Surrogate-model predictions

Q: What does ML-predicted r²SCAN+rVV10 give for a film of barium stannate (100) on lanthanum oxyfluoride (101)?
A: The work per unit area to separate the interface into two free surfaces is 1.3 J/m2.

Q: What does ML-predicted r²SCAN+rVV10 give for a film of titanium nitride (001) on rutile-type zinc fluoride (110) (remark: this method failed a lab check: a work of adhesion's change between two substrates)?
A: The reversible work per unit area to separate the interface into two free surfaces is 1.1 J/m2.